Surrogate-model predictions

monoclinic HfO₂ in P2₁/c, nearest-neighbor Naᵢ–Fe_Hf pair / estimated HSE (remark: shallow levels aren't counted) / trap level Et − Ev (2+/+) 0.41 eV
rutile SnO2 in P42/mnm, Hf on Sn's site next to N on O's site / estimated HSE / Eb (positive = bound) for Hf_Sn⁰ + N_O²⁺ ⇌ (Hf_Sn-N_O)²⁺ 0.35 eV
4H-SiC, nearest-neighbor Cᵢ–Hf_C pair / estimated HSE / Eb (positive = bound) for neutral pair from neutral constituents 1.4 eV
α-quartz SiO₂, nearest-neighbor Liᵢ–P_Si pair / ML-estimated HSE / Eb (positive = bound) for P_Si⁻ + Liᵢ⁺ ⇌ (P_Si-Liᵢ)⁰ 2.1 eV
GaAs, migration of the Sr_Ga–V_Ga pair, -4 charge state / ML-predicted r²SCAN / migration barrier 2.38 eV
ZnO, nearest-neighbor Nb_Zn–Cu_Zn pair / surrogate HSE / Eb (positive = bound) for neutral pair from neutral constituents 0.6 eV
ordered Hf₀.₅Zr₀.₅O₂ in Pc, nearest-neighbor S_O–Li_Hf pair, ordered alloy phase / ML-HSE (remark: shallow levels aren't counted) / trap level Et − Ev (−/3−) 2.94 eV
2H-MoS₂ in P6₃/mmc, nearest-neighbor K_Mo–As_S pair / surrogate HSE / Eb (positive = bound) for Fermi level in the middle of the gap 0.35 eV
zinc blende Si₀.₅Ge₀.₅, nearest-neighbor Zn_Ge–P_Si pair, ordered alloy phase / surrogate HSE / Eb (positive = bound) for neutral pair from neutral constituents 2.13 eV
cubic diamond (C), nearest-neighbor V_C–Zn_C pair / ML-estimated HSE / Eb (positive = bound) for Zn_C²⁻ + V_C⁻ ⇌ (Zn_C-V_C)³⁻ 5.24 eV
CuAu-type In₀.₅Ga₀.₅As, nearest-neighbor Clᵢ–Al_In pair, ordered alloy phase / surrogate HSE / Eb (positive = bound) for neutral pair from neutral constituents 0.3 eV
ordered crystalline InGaZnO₄, Taᵢ migration, +2 charge state / ML-r²SCAN / migration barrier 1.1 eV
m-ZrO₂, nearest-neighbor V_Zr–Si_O pair / ML-predicted HSE / Eb (positive = bound) for Si_O⁴⁺ + V_Zr⁴⁻ ⇌ (Si_O-V_Zr)⁰ 5.99 eV
ZnTe, nearest-neighbor Cᵢ–Hf_Zn pair / ML-predicted HSE / Eb (positive = bound) for Hf_Zn²⁺ + Cᵢ⁻ ⇌ (Hf_Zn-Cᵢ)⁺ 1.26 eV
C54 TiSi₂, migration of the Ca_Ti–V_Ti pair / ML-estimated r²SCAN / migration barrier 3.67 eV
zinc-blende ZnS in F-43m, Lu on Zn's site next to Mo on Zn's site / estimated HSE (remark: shallow levels aren't counted) / trap depth Ec − Et (2+/+) 1.95 eV
Si, complex formed by a vanadium interstitial and substitutional P / surrogate HSE / Eb (positive = bound) for P_Si⁺ + vanadiumᵢ⁺ ⇌ (P_Si-vanadiumᵢ)²⁺ -0.3 eV
GaN, nearest-neighbor Feᵢ–P_N pair / ML-estimated HSE / Eb (positive = bound) for Fermi level in the middle of the gap 0.22 eV
AlN in P63mc, Pt migration by the interstitial mechanism, wurtzite, charge +2 / ML-predicted r²SCAN / migration barrier 1.69 eV
theta-Al₂O₃, nearest-neighbor Zn_Al–Ca_Al pair / surrogate HSE (remark: shallow levels aren't counted) / trap depth Ec − Et (+/0) 6.11 eV
MgO, nearest-neighbor Cᵢ–Mn_Mg pair / ML-estimated HSE (remark: shallow levels aren't counted) / trap level Et − Ev (5+/4+) 0.61 eV
TiN in Fm-3m, He migration by the interstitial mechanism, rock-salt / ML-predicted r²SCAN / migration barrier 0.89 eV
InP, nearest-neighbor Zn_In–Mo_In pair / ML-predicted HSE (remark: shallow levels aren't counted) / trap depth Ec − Et (2+/+) 0.89 eV
bixbyite In₂O₃, Ptᵢ migration, neutral / ML-HSE / migration barrier 1.49 eV